ML-HSE06+SOC predicts that the interface of In0.4375Al0.1875Ga0.375P with In0.125Al0.5625Ga0.3125As0.625P0.375, pseudomorphic on Al0.6875Ga0.3125As(001) (remark: this method failed a lab check) has a conduction-band edge of the second layer above that of the first layer of -0.06 eV. ML-HSE06+SOC gives the interface of AlAsSb (56.25% Sb) with AlGaSb (75% Al), pseudomorphic on InP(001) (remark: this method failed a lab check) a conduction-band edge of the second layer above that of the first layer of 0.01 eV. ML-HSE06+SOC gives the interface of Si0.71875Ge0.21875Sn0.0625 with AlPSb (18.75% Sb), pseudomorphic on GaAs(001) (remark: this method failed a lab check) a conduction-band edge of the second layer above that of the first layer of 0.05 eV. ML-HSE06+SOC gives In0.3125Ga0.6875P/In0.5Al0.25Ga0.25As0.25P0.75 on GaAs(001) (remark: this method failed a lab check) a conduction-band edge of the second layer above that of the first layer of -0.04 eV. ML-HSE06+SOC predicts that the interface of GaSb with InAlAs (43.75% In), pseudomorphic on GaSb(001) (remark: this method failed a lab check) has a conduction-band edge of the second layer above that of the first layer of -0.24 eV. ML-HSE06+SOC gives the interface of SiGe (90.625% Ge) with ZnSSe (87.5% Se), pseudomorphic on Zn0.25Mg0.75S(001) (remark: this method failed a lab check) a conduction-band edge of the second layer above that of the first layer of 0.04 eV. ML-HSE06+SOC predicts that In0.125Al0.875As0.25Sb0.75/In0.625Al0.375As on InP(001) (remark: this method failed a lab check) has a conduction-band edge of the second layer above that of the first layer of -0.57 eV. ML-HSE06+SOC predicts that In0.5Ga0.5As0.75P0.25/In0.875Al0.125P on InP(001) (remark: this method failed a lab check) has a conduction-band edge of the second layer above that of the first layer of 0.34 eV.